Machine-learning estimates, not calculations

| crystal | method | remark | interfacial work of separation [J/m²] |
|---|---|---|---|
| P4/nmm SnO(001) covered by Cmcm YGe(111) | ML-r2SCAN+rVV10 | this method failed a lab check: work of separation | 0.61 |